Estimated by a model fitted to DFT

surrogate r2SCAN gives interstitial N atoms in the -3 charge state in LaAlO3 (rhombohedral) a migration barrier of 1.72 eV.

ML-estimated r2SCAN gives migration of interstitial Ge in LiTaO3 in R3c (rhombohedral, charge -2) an energy barrier for diffusion (excluding formation) of 0.98 eV.

ML-r2SCAN predicts that Te migration by the vacancy mechanism in Si3N4 in P63/m (β-phase, on N's site, paired with a vacancy of N, charge +2) has a migration barrier of 5.04 eV.

ML-predicted r2SCAN gives palladium migration by the interstitial mechanism in YOF in R-3m (rhombohedral, charge +1) a rate-limiting migration barrier of 1.68 eV.